Estimated by a model fitted to DFT

ML-predicted r2SCAN run on BAs (F-43m), interstitial C diffusion, zinc-blende, charge +2 finished: migration barrier = 1.14 eV